Output of a DFT surrogate for possibly hypothetical materials.

Q: What does ML-r²SCAN give for amorphous 88.3SiO2·7.3La2O3·4.5Al2O3 (remark: a learned potential made the glass)?
A: The estimated bandgap energy with band tails included is 4.5 eV.

Q: What does ML-r2SCAN+D3 give for amorphous Ge26Si15S59 (remark: a learned potential made the glass)?
A: The estimated bandgap without tail states is 2.3 eV.

Task: estimate the ML-HSE result for amorphous Si0.57Ta0.43O1.178N0.692 (remark: a learned potential made the glass).
Answer: estimated bandgap energy with band tails included 3.2 eV

Task: estimate the ML-r2SCAN+D3 result for amorphous Si8As23Te69 (remark: a learned potential made the glass).
Answer: estimated bandgap without tail states 1.0 eV

Q: What does ML-HSE give for amorphous As oxynitride with 36% N (remark: a learned potential made the glass)?
A: The estimated bandgap energy with band tails included is 3.2 eV.

Task: estimate the ML-r2SCAN+D3 result for amorphous As29Sb18S53 (remark: a learned potential made the glass).
Answer: estimated bandgap without tail states 1.8 eV

Task: estimate the ML-HSE result for amorphous As33Sb8Se59 (remark: a learned potential made the glass).
Answer: estimated bandgap without tail states 2.1 eV

Q: What does ML-r²SCAN give for amorphous Si0.77Ta0.18Ti0.05O1.272N0.545 (remark: a learned potential made the glass)?
A: The estimated bandgap energy with band tails included is 2.3 eV.